ML estimates for known or invented materials

melt-quenched amorphous Zr₁₆.₅Nb₉.₂Al₇.₃O₆₇ by ML-r2SCAN with HSE06's shift (remark: a learned potential made the glass; this method failed a lab check) → predicted E_g (Tauc) 4.44 eV
melt-quenched amorphous Sn₂₃.₉In₈.₈Ca₅.₈O₅₁.₁N₁₀.₅ by ML-r2SCAN with HSE06's shift (remark: a learned potential made the glass; this method failed a lab check) → predicted E_g (Tauc) 2.22 eV
amorphous Mo oxynitride with 30% N by ML-r2SCAN with HSE06's shift (remark: a learned potential made the glass; this method failed a lab check) → predicted E_g (Tauc) 3.11 eV
melt-quenched amorphous W₂₁.₁Si₂.₉In₂.₇O₇₃.₃ by ML-r2SCAN with HSE06's shift (remark: a learned potential made the glass; this method failed a lab check) → predicted E_g (Tauc) 4.08 eV